# Learned estimates of DFT results for possibly hypothetical materials (not calculations)

We ran ML-GGA-PBEsol on the (101) surface of HfPdSb (Pnma) and found that its E_vac − E_F is 4.3 eV. When SrPuBr₄ (C2/c) is calculated with ML-r²SCAN+rVV10, the CBM effective mass is 2.1 m0. We ran ML-r²SCAN+rVV10 on AgInSe₂(110) on Nb(110) (remark: this method failed a lab check) and found that its ideal work of separation is 2.6 J/m2. We ran ML-r²SCAN+rVV10 on the (210) Al₂Ge surface (Pnma) and found that its E_vac − E_F is 4.3 eV.